## Cs3AgO2 (Pnnm)
ML-r2SCAN+rVV10 shifted to the HSE06 gap results
Δn at 589 nm: 0.068

## Rb2O2H2SeF4 (P-6)
ML-r²SCAN results
non-SOC r2SCAN band gap: 4.78 eV

## TaV3C2 (Imma)
ML-r²SCAN results
reflectance at a wavelength of 450 nm: 49.7 %

## InGeIF2 (P21/m)
ML-r2SCAN+rVV10 shifted to the HSE06 gap results
reciprocal dispersive power: 7.8

## BaSrGePbO6 (P-1)
ML-r2SCAN+rVV10 and r2SCAN results
electron Fröhlich coupling constant: 1.49

## Zr4In3CuAg2Mo2O24 (P1)
ML-r²SCAN results
cohesive energy per atom: 5.45 eV atom⁻¹

## Sc2Rh4GaAu (P4/mmm)
ML-r²SCAN results
reflectance at a wavelength of 633 nm: 55.0 %

## KFeBP3O11 (Pnma)
ML-r2SCAN+U results
T_ord (mean field): 24.3 K

## Te8MnPd2 (Immm)
ML-r²SCAN results
energy of the lowest plasmon mode: 17.2 eV

## LaPdGeP (001) surface (P4/nmm)
ML-r²SCAN results
mean of the two principal surface stresses (tension positive): 1.06 N/m

## Sc8Ag3GeTe16 (P-31m)
ML-r2SCAN+rVV10 results
largest phonon band gap: 13 cm^-1

## KAg3TiSe4 (P21/m)
ML-HSEsol results
atomic volume: 26.1 Å³ per atom